formula & functional & remark & W_sep [J/m2] \\
\hline
P4/mmm NbRu(111) on P63/mmc K3As(10-10) & ML-r2SCAN+rVV10 & this method failed a lab check & 1.52 \\
trigonal SiO2 (01-11) on Sb2S3 (100) & ML-r2SCAN+rVV10 & this method failed a lab check & 0.76 \\
α-W (110) on PdS (101) & ML-r2SCAN+rVV10 & this method failed a lab check & 3.52 \\
Cu (111) on Sc2C (10-10), coincidence cell 3 & ML-r2SCAN+rVV10 & this method failed a lab check & 2.70 \\